Learned estimates of DFT results (not simulated directly):

Crystal; Functional; Remark; Separation work [J/m2]
CaF2(111) (Fm-3m) on Hf(10-11) (P6_3/mmc); ML-r2SCAN+rVV10; this method failed a lab check; 1.17
SiC(110) (F-43m) on Ir(111) (Fm-3m); ML-r2SCAN+rVV10; this method failed a lab check; 4.32